Estimated by a model fitted to DFT

surrogate DFT (r2SCAN) gives diffusion of the Pd_{Si}-V_{Si} complex in Si (1- charge state) a migration barrier of 1.21 eV.
estimated hybrid DFT (HSE06) predicts that diffusion of the Cr_{C}-V_{C} complex in 3C-CSi (1+ charge state) has a migration barrier of 5.69 eV.
surrogate hybrid DFT (HSE06) gives the N–Ga complex (NAs–GaAs) in CuAu-I ordered As2GaIn (space group P-4m2) (an ordered alloy) a binding energy (positive if they attract) (Ga_As(0) + N_As(0) → Ga_As–N_As(0)) of 0.34 eV.
ML-predicted hybrid DFT (HSE06) predicts that the Sn–P complex (SnHf–PO) in m-HfO2 has a binding energy (positive if they attract) (P_O(+5) + Sn_Hf(0) → P_O–Sn_Hf(+5)) of 0.64 eV.
ML-hybrid DFT (HSE06) predicts that the Sn–In complex (SnGe–InGe) in rutile GeO2 has a binding energy (positive if they attract) (Fermi level at mid-gap) of -0.07 eV.
surrogate hybrid DFT (HSE06) predicts that the Mn–Ag complex (MnAl–AgAl) in AlN has a binding energy (positive if they attract) (Ag_Al(0) + Mn_Al(+2) → Ag_Al–Mn_Al(+2)) of 0.4 eV.
ML-estimated hybrid DFT (HSE06) predicts that the Si–Al complex (SiO–AlSi) in quartz (O2Si) (space group P3_221) (remark: shallow levels aren't counted) has a transition level above valence band (+2/+1) of 2.27 eV.
ML-estimated hybrid DFT (HSE06) gives the Zr–P complex (ZrMg–PMg) in MgO (remark: shallow levels aren't counted) a transition level above valence band (-1/-2) of 6.2 eV.
estimated hybrid DFT (HSE06) predicts that the Zr–Si complex (ZrGa–SiGa) in AsGa has a binding energy (positive if they attract) (Si_Ga(+1) + Zr_Ga(+1) → Si_Ga–Zr_Ga(+2)) of -0.26 eV.
surrogate hybrid DFT (HSE06) gives the Si–Re complex (SiGa–ReGa) in GaN (remark: shallow levels aren't counted) a transition level above valence band (+4/+3) of 0.2 eV.
surrogate hybrid DFT (HSE06) gives the H–B complex (H_{i}–B_{Ga}) in GaSb a binding energy (positive if they attract) (B_Ga(0) + H_i(+1) → B_Ga–H_i(+1)) of 0.34 eV.
ML-predicted hybrid DFT (HSE06) gives the Sn–Ni complex (SnLa–NiLa) in rhombohedral perovskite AlLaO3 a binding energy (positive if they attract) (Fermi level at the conduction band's bottom) of 0.27 eV.